# Learned estimates of DFT results

a-ITZO (In:Zn:Sn = 49:41:10) | ML-r2SCAN+rVV10 (remark: a learned potential made the glass) | Young's modulus: 106 GPa
Bi3O2SeSI in P4nc, neutral I vacancy defect, I-rich | ML-r²SCAN | defect formation energy: 2.06 eV